{"compound": "Na2Ca2Hf5Be11(0001)", "space_group": "R-3m, no. 166", "method": "ML-r2SCAN", "surface energy [J/m²]": 0.16}
{"compound": "ZrS (001) [P4/nmm] contact on AlSb (100) [F-43m]", "method": "ML-r2SCAN+rVV10 with HSE06 band edges", "remark": "this method failed a lab check", "electron barrier [eV]": 1.04}
{"compound": "Os (0001) on Li2O (110) (antifluorite structure)", "method": "ML-r2SCAN+rVV10 with HSE06 band edges", "electron barrier [eV]": 3.74}
{"compound": "Si-Al-La-O glass (cation ratio Si:Al:La = 77:15:8)", "method": "ML-r2SCAN", "remark": "a learned potential made the glass", "static dielectric constant": 5.49}